Surrogate-model predictions

## Pnma Ni2Si(001) on P63/mmc Mg(10-11)
estimated r2SCAN+rVV10 results
work of separation: 3.1 J/m²

## cubic HoS(100)/cubic Pd(100) interface
estimated r2SCAN+rVV10 results
work of separation: 2.9 J/m²

## cubic TaIr3(100)/hexagonal NiSb(0001) interface
estimated r2SCAN+rVV10 results
work of separation: 4.5 J/m²

## Pm-3m TbZn(110) on Fd-3m Pd13Te3(100)
estimated r2SCAN+rVV10 results
work of separation: 3.4 J/m²

## cubic Ni3Si(100)/cubic V(100) interface
estimated r2SCAN+rVV10 results
work of separation: 4.9 J/m²

## cubic ErAs(100)/tetragonal ZnSnSb2(100) interface
estimated r2SCAN+rVV10 results
remark: this method failed a lab check: work of separation
work of separation: 0.5 J/m²

## tetragonal CuInSe2(101)/tetragonal Ba2ZnN2(110) interface
estimated r2SCAN+rVV10 results
work of separation: 1.2 J/m²

## rhombohedral Sr2NI(10-14)/tetragonal CuBSe2(110) interface
estimated r2SCAN+rVV10 results
work of separation: 0.5 J/m²